Neural-network predictions (not simulated directly):

| Formula | Functional | Remark | Unrelaxed W_sep [J/m2] |
|---|---|---|---|
| Ni3Ta on amorphous Al2O3 with 7 O/nm² between them | ML-DFT (r2SCAN) | a learned potential made the glass | 2.4 |